Surrogate-model predictions

| compound | symmetry | system | theory | remark | result |
|---|---|---|---|---|---|
| zinc-blende ZnS | F-43m | Na at the Zn position adjacent to K at the Zn position | ML-estimated hybrid DFT (HSE06) | shallow levels aren't counted | (2−/0) level relative to the valence band maximum 0.68 eV |
| monoclinic zirconia | - | Cl at an interstitial site adjacent to Fe at the Zr position | estimated hybrid DFT (HSE06) | shallow levels aren't counted | (3−/2−) level relative to the valence band maximum 4.14 eV |
| 4H-SiC | P63mc | Cl on C's site next to vanadium (V, which isn't a vacancy) on C's site | ML-hybrid DFT (HSE06) | shallow levels aren't counted | (0/1+) level relative to the valence band maximum 2.43 eV |
| h-boron nitride | P6_3/mmc | Fe at an interstitial site adjacent to Be at the B position | ML-hybrid DFT (HSE06) | shallow levels aren't counted | (0/1+) level relative to the valence band maximum 2.21 eV |
| IGZO | P2/m | Sn at the Ga position adjacent to La at the Ga position, ordered alloy | ML-estimated hybrid DFT (HSE06) | shallow levels aren't counted | (1+/2+) level relative to the valence band maximum 0.07 eV |
| diamond cubic silicon | - | Ni at an interstitial site adjacent to Mn at an interstitial site | estimated hybrid DFT (HSE06) | shallow levels aren't counted | (0/1+) level relative to the valence band maximum 0.94 eV |
| cubic indium oxide | - | Mg at the In position adjacent to I at the O position | estimated hybrid DFT (HSE06) | shallow levels aren't counted | (0/2+) level relative to the valence band maximum 1.11 eV |
| alpha-Al2O3 | R-3c | P on O's site next to Y on Al's site | ML-predicted hybrid DFT (HSE06) | shallow levels aren't counted | (4+/5+) level relative to the valence band maximum 0.86 eV |
| alpha-calcium fluoride | - | Sr at the Ca position adjacent to Nb at the Ca position | ML-estimated hybrid DFT (HSE06) | shallow levels aren't counted | (1+/2+) level relative to the valence band maximum 4.26 eV |
| wurtzite aluminum nitride | P6_3mc | Ti at the Al position adjacent to I at the N position | ML-hybrid DFT (HSE06) | shallow levels aren't counted | (0/1+) level relative to the valence band maximum 4.78 eV |
| ordered Hf0.5Zr0.5O2 | Pc | Na at an interstitial site adjacent to Te at the O position, ordered alloy | ML-predicted hybrid DFT (HSE06) | shallow levels aren't counted | (1−/1+) level relative to the valence band maximum 5 eV |
| wurtzite gallium nitride | - | Be at an interstitial site adjacent to Be at an interstitial site | estimated hybrid DFT (HSE06) | shallow levels aren't counted | (1+/2+) level relative to the valence band maximum 3.04 eV |
| C | Fd-3m | Na on C's site next to Sb on C's site | surrogate hybrid DFT (HSE06) | shallow levels aren't counted | (2−/1−) level relative to the valence band maximum 4.2 eV |
| cubic yttrium oxide | - | Si at the Y position adjacent to S at the O position | estimated hybrid DFT (HSE06) | shallow levels aren't counted | (3+/5+) level relative to the valence band maximum 0.95 eV |
| monoclinic gallium oxide | - | Zr at the Ga position adjacent to Re at the Ga position | estimated hybrid DFT (HSE06) | shallow levels aren't counted | (2+/3+) level relative to the valence band maximum 2.15 eV |
| monoclinic hafnium oxide | - | W at the Hf position adjacent to Ti at the Hf position | ML-hybrid DFT (HSE06) | shallow levels aren't counted | (1+/2+) level relative to the valence band maximum 2.9 eV |